Surrogate-model predictions

crystal	method	remark	result
hexagonal zinc(0001) on top of rhombohedral cadmium chloride (0001)	ML-estimated r2SCAN+rVV10	this method failed a lab check: work of separation	work of interfacial separation 0.26 J/m^2
cubic ZrRu(100) on top of hexagonal niobium disilicide (10-10)	ML-estimated r2SCAN+rVV10	-	work of interfacial separation 5 J/m^2
monoclinic cobalt monogermanide (001) on top of orthorhombic chromium tetraboride (100)	ML-estimated r2SCAN+rVV10	-	work of interfacial separation 4.78 J/m^2
indium(101)/B-terminated CuAl2-structured ditantalum boride (001) interface	ML-estimated r2SCAN+rVV10	this method has passed no lab check, and failed one on pairs that react	work of separation (WoS) 2.11 J/m^2
Pbcn W2C(111) on Pm-3m ErMg(100)	ML-estimated r2SCAN+rVV10	-	work of interfacial separation 3.79 J/m^2
cubic Ba$_{3}$SnO(100) on top of cubic tantalum(110)	ML-estimated r2SCAN+rVV10	-	work of interfacial separation 1.9 J/m^2
cubic SrTl(111) on top of orthorhombic Ge$_{2}$ON$_{2}$(110)	ML-estimated r2SCAN+rVV10	this method failed a lab check: work of separation	work of interfacial separation 2.69 J/m^2
hexagonal iron monostannide (10-10) on top of cubic barium fluoride (111)	ML-estimated r2SCAN+rVV10	this method failed a lab check: work of separation	work of interfacial separation 0.29 J/m^2
orthorhombic lanthanum scandate (001) on top of cubic boron arsenide (110)	ML-estimated r2SCAN+rVV10	-	work of interfacial separation 1.56 J/m^2
Cmcm HfSi2(010) on P-3m1 Er2O2Se(01-11)	ML-estimated r2SCAN+rVV10	this method failed a lab check: work of separation	work of interfacial separation 1.82 J/m^2
tetragonal magnesium fluoride (100) on top of tetragonal calcium hydride iodide (001)	ML-estimated r2SCAN+rVV10	-	work of interfacial separation 0.17 J/m^2
I41/amd MoB(001) on P63mc PbI2(0001)	ML-estimated r2SCAN+rVV10	this method failed a lab check: work of separation	work of interfacial separation 0.53 J/m^2
orthorhombic zinc chloride (010) on top of cubic barium oxide (100)	ML-estimated r2SCAN+rVV10	-	work of interfacial separation 0.8 J/m^2
P21/m TaS3(10-1) on Immm Nb3B4(101)	ML-estimated r2SCAN+rVV10	-	work of interfacial separation 1.99 J/m^2
Cmcm ZrSi2(010) on Pm-3n W(110)	ML-estimated r2SCAN+rVV10	-	work of interfacial separation 4.65 J/m^2
rhombohedral RbTmS$_{2}$(10-14) on top of orthorhombic lanthanum yttrium oxide (001)	ML-estimated r2SCAN+rVV10	-	work of interfacial separation 1.02 J/m^2